formula & space group & method & shear elastic modulus [GPa] \\
\hline
Zn3MnF8 & Cm & ML-r2SCAN+U & 18.0 \\
Cd$_{2}$Si$_{3}$Se$_{8}$ & No. 81 & ML-r2SCAN meta-GGA & 17.0 \\
chromium nitride (Cr$_{32}$N$_{3}$) & No. 10 & ML-r2SCAN meta-GGA & 117 \\
europium gold oxide (Eu$_{3}$AuO$_{6}$) & No. 2 & ML-r2SCAN meta-GGA & 54 \\
Ca9CoO9 & P4/nmm & ML-DFT (PBEsol) & 75 \\
Li$_{2}$Ti$_{7}$AlIn$_{15}$Te$_{39}$ & No. 12 & ML-r2SCAN+rVV10 & 13.4 \\
Hf2HgPbN & P3m1 & ML-r2SCAN meta-GGA & 35.1 \\
CuBe4Al & F-43m & ML-r2SCAN meta-GGA & 114 \\
Ca$_{2}$Co$_{3}$H$_{6}$SeO$_{9}$ & No. 148 & ML-r2SCAN+U+rVV10 & 28.3 \\
Mg$_{2}$Zn$_{8}$Sb$_{3}$As$_{17}$ & No. 5 & ML-r2SCAN+rVV10 & 29.7 \\
B$_{12}$Se$_{6}$S$_{12}$ & No. 148 & ML-r2SCAN+rVV10 & 17.2 \\
lithium aluminum telluride (LiAl$_{5}$Te$_{8}$) & No. 5 & ML-r2SCAN meta-GGA & 17.4 \\